- AsIrSc (space group Pnma, #62), (001)-oriented surface: ML-r2SCAN E_vac − EF 3.85 eV
- B32ILi8Ti12 (space group R-3m, #166), (10-10)-oriented surface: ML-r2SCAN E_vac − EF 3.89 eV
- Sn2Zr (space group I4/mcm, #140), (211)-oriented surface: ML-PBEsol E_vac − EF 4.16 eV
- Au9CsSr16 (space group P4/mmm, #123), (001)-oriented surface: ML-r2SCAN+rVV10 E_vac − EF 2.38 eV
- SrAgZn (space group P-6m2), (11-22) surface: ML-r2SCAN E_vac − EF 2.97 eV
- Fe5GaIr4 (space group C2/m, #12), (101)-oriented surface: ML-r2SCAN E_vac − EF 4.88 eV
- TiScZr2N4 (space group R-3m), (10-11) surface: ML-r2SCAN E_vac − EF 3.14 eV
- Be2Fe (space group Fd-3m, #227), (311)-oriented surface: ML-r2SCAN E_vac − EF 4.58 eV